Estimated by a model fitted to DFT

According to ML-estimated r²SCAN+rVV10, tetragonal MoO2(100) on top of hexagonal LiPd(10-10) has an ideal work of separation (W_sep) of 1.41 J/m2. At the ML-estimated r²SCAN+rVV10 level, cubic ZrMo2(110) on top of rhombohedral NiS(11-20) shows an ideal work of separation (W_sep) of 3.84 J/m2. According to ML-estimated r²SCAN+rVV10, Pm-3m MgAu(111) on P-3m1 Ti2O(0001) has an ideal work of separation (W_sep) of 3.2 J/m2. According to ML-estimated r²SCAN+rVV10, rhombohedral YI3(0001) on top of rhombohedral Bi2Te3(0001) has an ideal work of separation (W_sep) of 0.22 J/m2. At the ML-estimated r²SCAN+rVV10 level, the anatase-type TiO2(001)/Sb(0001) interface (remark: this method failed a lab check: a work of adhesion's change between two substrates) shows a separation work of 0.33 J/m2. At the ML-estimated r²SCAN+rVV10 level, tetragonal Fe2B(001) on top of cubic Sc4C3(100) (remark: this method failed a lab check: work of separation) shows an ideal work of separation (W_sep) of 3.1 J/m2. According to ML-estimated r²SCAN+rVV10, P-6m2 WC(11-20) on Pm-3m NdHg(100) has an ideal work of separation (W_sep) of 3.38 J/m2. According to ML-estimated r²SCAN+rVV10, cubic AuZn(100) on top of cubic ScPt3(110) has an ideal work of separation (W_sep) of 3.97 J/m2. According to ML-estimated r²SCAN+rVV10, orthorhombic CoB(210) on top of cubic HfW2(110) has an ideal work of separation (W_sep) of 4.89 J/m2. According to ML-estimated r²SCAN+rVV10, MAX-phase Ti2GaN(0001) on top of cubic HfW2(110) has an ideal work of separation (W_sep) of 4.5 J/m2. At the ML-estimated r²SCAN+rVV10 level, MAX-phase Zr2InN(0001) on top of cubic LaRh2(100) shows an ideal work of separation (W_sep) of 3.78 J/m2. According to ML-estimated r²SCAN+rVV10, antiperovskite Ti3AlC(111) on top of tetragonal TaO2(101) has an ideal work of separation (W_sep) of 3.72 J/m2. At the ML-estimated r²SCAN+rVV10 level, tetragonal MoO2(100) on top of CsCl-type ThTe(110) shows an ideal work of separation (W_sep) of 2.18 J/m2. At the ML-estimated r²SCAN+rVV10 level, orthorhombic FeP2(101) on top of tetragonal SrMoO4(001) shows an ideal work of separation (W_sep) of 0.7 J/m2. According to ML-estimated r²SCAN+rVV10, Fm-3m Cu(100) on Pmmn Cu3Al(001) has an ideal work of separation (W_sep) of 3.27 J/m2. At the ML-estimated r²SCAN+rVV10 level, hexagonal Ti(0001) on top of loellingite FeAs2(001) (remark: this method failed a lab check: work of separation) shows an ideal work of separation (W_sep) of 4.64 J/m2. According to ML-estimated r²SCAN+rVV10, hcp Er(10-10) on top of hexagonal Zr3Al3C5(0001) has an ideal work of separation (W_sep) of 3.05 J/m2. According to ML-estimated r²SCAN+rVV10, cubic TaIr3(100) on top of tetragonal TiAl(110) has an ideal work of separation (W_sep) of 6.54 J/m2. At the ML-estimated r²SCAN+rVV10 level, D022 NbGa3(101) on top of rhombohedral RbYS2(0001) (remark: this method failed a lab check: work of separation) shows an ideal work of separation (W_sep) of 0.32 J/m2. According to ML-estimated r²SCAN+rVV10, D88 Ti5Si3(0001) on top of cubic Laves phase ZrW2(100) has an ideal work of separation (W_sep) of 4.7 J/m2. At the ML-estimated r²SCAN+rVV10 level, cubic Cu3Au(100) on top of rhombohedral HgIn(10-14) shows an ideal work of separation (W_sep) of 2.23 J/m2. At the ML-estimated r²SCAN+rVV10 level, cubic Si(110) on top of cubic PbTe(110) shows an ideal work of separation (W_sep) of 1.1 J/m2. At the ML-estimated r²SCAN+rVV10 level, hexagonal ZnO(10-10) on top of trigonal CaSb2O6(10-11) shows an ideal work of separation (W_sep) of 1.23 J/m2. At the ML-estimated r²SCAN+rVV10 level, hexagonal PtSn(10-10) on top of stannite Ag2ZnSnS4(103) (remark: this method failed a lab check: work of separation) shows an ideal work of separation (W_sep) of 1.02 J/m2.